1. Al12H14Cl4Br2O2Rh (P-1, #2): ML-r2SCAN+rVV10 elastic modulus c12 11 GPa
2. Ba3MgTa2O9 (P-3m1, #164): ML-r2SCAN elastic modulus c12 88 GPa
3. CaZnS2 (R3m, #160): ML-r2SCAN elastic modulus c12 45 GPa
4. LaMg4Be2Co10 (P-6m2): ML-r2SCAN elastic modulus c12 89 GPa
5. Ba2PtIrO6 (P-1, #2): ML-r2SCAN elastic modulus c12 81 GPa
6. MgNiB4 (Cmmm, #65): ML-r2SCAN elastic modulus c12 95 GPa
7. fergusonite TmNbO4: ML-r2SCAN elastic modulus c12 92 GPa
8. CrNbMoO6 (C2/c, #15): ML-r2SCAN+U elastic modulus c12 179 GPa
9. Bi2MoO6 (I-42m): ML-r2SCAN and HSE06 elastic modulus c12 61 GPa
10. Sc2Ru4SiAl (P4/mmm, #123): ML-r2SCAN elastic modulus c12 138 GPa
11. Bi2VO4 (P2/m, #10): ML-r2SCAN+U elastic modulus c12 61 GPa
12. Mn4Be3Ge3SeS9O3 (Ama2, #40): ML-r2SCAN+U and HSE06 elastic modulus c12 39 GPa
13. Sr4CuS2 (Cmcm, #63): ML-r2SCAN elastic modulus c12 26 GPa
14. BaSrLa6Zn4 (P4mm, #99): ML-r2SCAN+rVV10 elastic modulus c12 15 GPa
15. Hf3Cu4Zn (R-3m, #166): ML-r2SCAN elastic modulus c12 111 GPa
16. Sr2Mn2OSe2F2 (I4/mmm, #139): ML-r2SCAN elastic modulus c12 53 GPa
17. Sr4SbPO (I4mm, #107): ML-r2SCAN+rVV10 and r2SCAN elastic modulus c12 25 GPa
18. Cu3Co2 (R-3m, #166): ML-r2SCAN elastic modulus c12 124 GPa
19. Li2Ca5Cu2 (Fmm2): ML-r2SCAN elastic modulus c12 17 GPa
20. Rb3NaHfSbF11 (P-31c, #163): ML-r2SCAN elastic modulus c12 27 GPa
21. TmAg5Al7 (Imm2): ML-r2SCAN elastic modulus c12 65 GPa
22. Y4Ti4Sb2Se4O11 (Imm2): ML-r2SCAN+rVV10 elastic modulus c12 59 GPa
23. Tb12Tl6InNi2 (I4cm, #108): ML-r2SCAN elastic modulus c12 40 GPa
24. Y2Co2Si (Immm, #71): ML-r2SCAN elastic modulus c12 75 GPa
25. Se2IrIn (P4/mmm, #123): ML-r2SCAN elastic modulus c12 62 GPa
26. K2CdCl4 (I4/mmm, #139): ML-r2SCAN+U+rVV10 elastic modulus c12 13 GPa
27. Sb2S (R-3m, #166): ML-r2SCAN+rVV10 elastic modulus c12 32 GPa
28. TaIn6Si2Te6Se6 (C2/m, #12): ML-r2SCAN+rVV10 elastic modulus c12 17 GPa
29. BaNa3LaMn4Cu3Ni4 (C2/m, #12): ML-r2SCAN elastic modulus c12 31 GPa
30. Mg2Ti3MoS8 (R-3m, #166): ML-r2SCAN elastic modulus c12 68 GPa
31. Mn4ZnCoRu5Rh (P-42m): ML-r2SCAN elastic modulus c12 120 GPa
32. MnPd7Si2 (I4/mmm, #139): ML-r2SCAN elastic modulus c12 147 GPa